Approximate values from a learned model for possibly hypothetical materials (not simulated directly).

[ML-HSE06 hybrid DFT] SnMn2O4 [Imma]: optical permittivity ε_opt = 3.91
[ML-r2SCAN meta-GGA] KSbP2Se6 [P21]: optical permittivity ε_opt = 6.78
[ML-r2SCAN meta-GGA] Cr3AgPPtS5 [Cmc21]: optical permittivity ε_opt = 13.7
[ML-HSE06, on the structure from r2SCAN+U] Ni5O6 [P4/nmm]: optical permittivity ε_opt = 6.30
[ML-r2SCAN and r2SCAN+rVV10] Cu6Li2Si3GeS12 [P-1]: optical permittivity ε_opt = 6.77
[ML-r2SCAN meta-GGA] CuLi2Cs3Te3 [I-42m]: clamped-ion permittivity ε∞ computed with the r2SCAN functional = 4.93
[ML-HSE06, on the structure from r2SCANh] CaY2Se2S2 [P2/m]: ε∞ (HSE06) = 5.31
[ML-r2SCAN meta-GGA] Gd3LaO6 [Ia-3]: clamped-ion permittivity ε∞ computed with the r2SCAN functional = 4.02
[ML-r2SCAN and r2SCAN+rVV10] AlInAg2Te4 [I-4]: optical permittivity ε_opt = 8.5
[ML-r2SCAN meta-GGA] Al7GeSb6P [P1]: clamped-ion permittivity ε∞ computed with the r2SCAN functional = 10.4
[ML-r2SCAN meta-GGA] ZnCu3O4 [P-1]: optical permittivity ε_opt = 6.59
[ML-r2SCAN+U and HSE06] MgCrSF5 [P1]: optical permittivity ε_opt = 2.45
[ML-HSE06 hybrid DFT] gurimite (V2Ba3O8): optical permittivity ε_opt = 3.52
[ML-r2SCAN+U and HSE06] RbMoO(PO4)Cl [Pm]: optical permittivity ε_opt = 2.91
[ML-r2SCAN meta-GGA] Ga3Na4Si3O12F [P-43n]: optical permittivity ε_opt = 2.28
[ML-r2SCAN meta-GGA] La4H14C19O7 [R-3m]: clamped-ion permittivity ε∞ computed with the r2SCAN functional = 3.80